Estimated by a model fitted to DFT

Formula; Case; Method; Migration barrier [eV]
θ-Al2O3; Pd interstitial migration, singly positive; ML-estimated r2SCAN; 0.36